Within ML-r2SCAN with HSE06's shift, a-YBaON (31.4 at.% Y, 16.2 at.% Ba, 30.4 at.% O and 22 at.% N) (remark: a learned potential made the glass; this method failed a lab check) is found to have an estimated band gap energy by the Tauc method of 2.64 eV.